Machine-learning estimates for known or invented materials:

With ML-r²SCAN+rVV10, we obtain for Mg3Ga14O24 in Cm a formation energy per atom of -2.3 eV atom⁻¹.